ML estimates for possibly hypothetical materials:

ML-r2SCAN+rVV10 with HSE06 band edges run on Ca10(PO4)6Se (P-3), P-site S (S_P), in the growth that favours it most (remark: further charges may be stable) finished: formation energy with Fermi level in mid gap = 2.18 eV
ML-r2SCAN with HSE06 band edges run on BiMgVO5 (P2_1/c), vanadium-site Mo (Mo_V), in the growth that favours it most (remark: further charges may be stable) finished: formation energy with Fermi level in mid gap = -0.45 eV
ML-r2SCAN with HSE06 band edges run on double perovskite Sr2MgMoO6 (I4/m), Sr-site vacancy (V_Sr), in the growth that favours it most (remark: further charges may be stable) finished: formation energy with Fermi level in mid gap = 2.62 eV
an ML model of the study of a defect (r2SCAN+rVV10, against HSE06's band edges) run on InSnI3 (R-3), interstitial H (remark: further charges may be stable) finished: defect's formation energy in mid-gap, under the growth that favours it = 1.14 eV
ML-r2SCAN+rVV10 with HSE06 band edges run on BaMgTe2 (Pnma), Te-site F (F_Te), in the growth that favours it most (remark: further charges may be stable) finished: formation energy with Fermi level in mid gap = 0.78 eV
an ML model of the study of a defect (r2SCAN, against HSE06's band edges) run on Zr3O3N2 (Cmcm), Zr-site Ho (Ho_Zr) (remark: further charges may be stable) finished: defect's formation energy in mid-gap, under the growth that favours it = 1.35 eV
ML-r2SCAN+rVV10 with HSE06 band edges run on Mg5GeBr12 (C2/m), interstitial Br (Br_i), in the growth that favours it most (remark: further charges may be stable) finished: formation energy with Fermi level in mid gap = 2.40 eV
ML-r2SCAN with HSE06 band edges run on Fr2TlLuF6 (Fm-3m), F-site vacancy (V_F), in the growth that favours it most (remark: further charges may be stable) finished: formation energy with Fermi level in mid gap = 1.10 eV
ML-r2SCAN+rVV10 with HSE06 band edges run on YNiTiS5 (P-1), Y-site vacancy (V_Y), in the growth that favours it most (remark: further charges may be stable) finished: formation energy with Fermi level in mid gap = 2.01 eV
an ML model of the study of a defect (r2SCAN+rVV10, against HSE06's band edges) run on AgMg2AlTe4 (I-42m), Na interstitial (Na_i) (remark: further charges may be stable) finished: defect's formation energy in mid-gap, under the growth that favours it = 1.25 eV
ML-r2SCAN with HSE06 band edges run on MgPdTeO6 (P312), interstitial Mg (Mg_i), in the growth that favours it most (remark: further charges may be stable) finished: formation energy with Fermi level in mid gap = 2.17 eV
an ML model of the study of a defect (r2SCAN, against HSE06's band edges) run on BeCN2 (Cmc21), interstitial H (remark: further charges may be stable) finished: defect's formation energy in mid-gap, under the growth that favours it = 1.46 eV
ML-r2SCAN+rVV10 with HSE06 band edges run on Tl3SbS3 (R3m), S-site N (N_S), in the growth that favours it most (remark: further charges may be stable) finished: formation energy with Fermi level in mid gap = 2.99 eV
ML-r2SCAN+rVV10 with HSE06 band edges run on Ba2TiS4 (Pnma), P on S's site, in the growth that favours it most (remark: further charges may be stable) finished: formation energy with Fermi level in mid gap = 1.77 eV
ML-r2SCAN+rVV10 with HSE06 band edges run on CdGeAs2 (I-42d), N on As's site, in the growth that favours it most (remark: further charges may be stable) finished: formation energy with Fermi level in mid gap = 2.00 eV
ML-r2SCAN+rVV10 with HSE06 band edges run on AgSc5Se8 (P-42m), Sc vacancy, in the growth that favours it most (remark: further charges may be stable) finished: formation energy with Fermi level in mid gap = 0.89 eV
ML-r2SCAN+rVV10 with HSE06 band edges run on Cu3Ga3Te4Se2 (C2), Se-site As (As_Se), in the growth that favours it most (remark: further charges may be stable) finished: formation energy with Fermi level in mid gap = 0.13 eV
ML-r2SCAN with HSE06 band edges run on Li8TaV7O24 (R3), Li-site vacancy (v_Li), in the growth that favours it most (remark: further charges may be stable) finished: formation energy with Fermi level in mid gap = 1.05 eV
ML-r2SCAN+rVV10 with HSE06 band edges run on CaPo (Fm-3m), Ca-site vacancy (V_Ca), in the growth that favours it most (remark: further charges may be stable) finished: formation energy with Fermi level in mid gap = 0.42 eV
an ML model of the study of a defect (r2SCAN+rVV10, against HSE06's band edges) run on ordered CdTe0.25Se0.75 (Pmm2), Se-site Sn (Sn_Se) (remark: further charges may be stable) finished: defect's formation energy in mid-gap, under the growth that favours it = 1.97 eV
ML-r2SCAN with HSE06 band edges run on Cu2ZnSiS4 (I-42m), Al on Si's site, in the growth that favours it most (remark: further charges may be stable) finished: formation energy with Fermi level in mid gap = -0.06 eV
an ML model of the study of a defect (r2SCAN, against HSE06's band edges) run on ZnTiNb2O8 (P-4m2), interstitial H (remark: further charges may be stable) finished: defect's formation energy in mid-gap, under the growth that favours it = -0.49 eV
ML-r2SCAN+rVV10 with HSE06 band edges run on Ca3Te5W7S12 (Pmn2_1), Te-site F (F_Te), in the growth that favours it most (remark: further charges may be stable) finished: formation energy with Fermi level in mid gap = 1.63 eV
ML-r2SCAN with HSE06 band edges run on stannite-type CuZn2InSe4, Se-site As (As_Se), in the growth that favours it most (remark: further charges may be stable) finished: formation energy with Fermi level in mid gap = 0.84 eV